Neural-network predictions for materials that may not exist (not first-principles results).

ReSiSn4P3W2Au3 (No. 8), (010) surface / ML-r²SCAN+rVV10 / surface energy per unit area 1.4 J m⁻²
amorphous SiO2/HfO2 with an oxide layer of 75% Ge and 25% Pb / ML-r2SCAN (remark: a learned potential made the glass; this method failed a lab check; the HfO2 is largely crystalline) / Vth shift -0.41 V
a-Al2O3 with a SnMo overlayer / ML-r2SCAN (remark: a learned potential made the glass; this method failed a lab check) / EWF 4.4 eV
Al2O3-SrO glass (34.7 mol% SrO, balance Al2O3) / ML-r2SCAN (remark: a learned potential made the glass) / formation energy E_f -3.2 eV atom⁻¹
interface of Ga0.5In0.5As with InP0.4375As0.5625, (001) orientation, at the in-plane lattice constant of In0.5625Al0.4375P / ML-HSE06+SOC (remark: this method failed a lab check) / electron barrier from In0.5Ga0.5As into InAs0.5625P0.4375 0.0 eV
I4/mmm Ba2HfS4(001) on Fm-3m CaO(100) / ML-r²SCAN+rVV10 (remark: this method failed a lab check) / separation work 0.5 J m⁻²
interface of Sn0.125Ge0.875 with Si0.71875Ge0.15625Sn0.125, (001) orientation, at the in-plane lattice constant of Si0.5Ge0.5 / ML-HSE06+SOC (remark: this method failed a lab check) / hole barrier from Ge0.875Sn0.125 into Si0.71875Ge0.15625Sn0.125 0.7 eV
YRh2/InP(100) / ML-r2SCAN / γ_int -0.3 J m⁻²
Al(100) contact to PtS2 monolayer / ML-r²SCAN+rVV10 / rigid work of separation 0.8 J m⁻²
C12H16I3RbMnO15 (No. 1) / ML-r²SCAN+U+rVV10 / effective mass (holes) 8 m_e
HfO2-doped Ga2O3 glass (23 mol% HfO2) / ML-r²SCAN+rVV10 (remark: a learned potential made the glass) / mass density 5.9 g/cc
Ca4Th6Ga3B12As (No. 4) / ML-r2SCAN / estimated band-gap energy 0.0 eV
cubic ZnSe(110) with a cubic Ag2O(100) overlayer / ML-r²SCAN+rVV10 with HSE06 band edges / hole barrier from Ag2O into ZnSe 0.0 eV
Sn3Te2Br2 (No. 12) / ML-HSE06 / estimated band-gap energy 0.9 eV
amorphous SiO2/HfO2 gate stack with 75% Yb–25% Tl oxide dipole layer / ML-r2SCAN (remark: a learned potential made the glass; this method failed a lab check; the HfO2 is largely crystalline) / Vth shift -0.49 V
interface of In0.0625Ga0.9375As0.4375P0.5625 with GaAs, (110) orientation, at the in-plane lattice constant of GaAs0.55P0.45 / ML-HSE06+SOC (remark: this method failed a lab check) / hole barrier from In0.0625Ga0.9375As0.4375P0.5625 into GaAs -0.4 eV
SrYF5 (No. 15), Te substituting for F / ML-r²SCAN with HSE06 band edges (remark: further charges may be stable) / (0/+1) CTL above the VBM 4.0 eV
CsK2PdF5 (No. 127), 300 K / ML-r²SCAN+U / isotope-pure lattice thermal conductivity (LTC) 0.9 W/mK
Sb37S23Ge21Se19 glass / ML-r²SCAN with HSE06's shift (remark: a learned potential made the glass; this method failed a lab check) / estimated Tauc gap 0.7 eV
hafnium(IV) sulfide (HfS2) (No. 227), Cl substituting for S / ML-DD-RSH-CAM (remark: further charges may be stable) / (0/+1) CTL above the VBM 1.6 eV
Sr5Ni2Bi2Pt2 (No. 40) / ML-PBEsol / ΔHf -0.6 eV atom⁻¹
Ru2C (Pnma) / ML-r2SCAN / room-temperature resistivity 32 uOhm cm
Sr3Ge4 (No. 71), Ge–Sr antisite pair, charge: 0 / ML-r2SCAN / defect formation energy E_form of a closely spaced antisite pair 3.6 eV
Nb2O5-doped Ga2O3 glass (6 mol% Nb2O5) / ML-r²SCAN+rVV10 (remark: a learned potential made the glass) / mass density 5.2 g/cc